Li2CdSi (F-43m), Li migration by the vacancy mechanism, path: the easiest; ML-r2SCAN on a learned potential's paths; migration energy 0.53 eV
intermetallic La8CuGa2 (C2/m); ML-r2SCAN; Drude plasma frequency 2.26 eV
yttrium indium germanide (Y2In3Ge3) (R-3m); ML-revTPSS; predicted VBM–CBM gap 0.00 eV
intermetallic ScZr2Cu2 (I4/mmm), Sc vacancy migration, path: the easiest; ML-r2SCAN on a learned potential's paths; migration energy 0.74 eV
Ag8Y8Te8SeS7 (P4/nmm); ML-r2SCAN; hole effective mass 0.41 mₑ
MnFe6(PO4)8 (P1), neutral O vacancy, O-rich; ML-r2SCAN+U; formation enthalpy 1.46 eV
Hg3Ge12Te10Se5 (P212121), (021) surface, from the bulk band edges; ML-HSE06; VBM depth below vacuum 5.25 eV
PbPtSe3 (Pnma); ML-r2SCAN; ΔEf -0.47 eV per atom